Surrogate-model predictions

{"compound": "BN", "space_group": "F-43m", "system": "interstitial F next to interstitial F", "method": "ML-estimated HSE06", "remark": "shallow levels aren't counted", "E_CBM - E(-1/-2) [eV]": 2.9}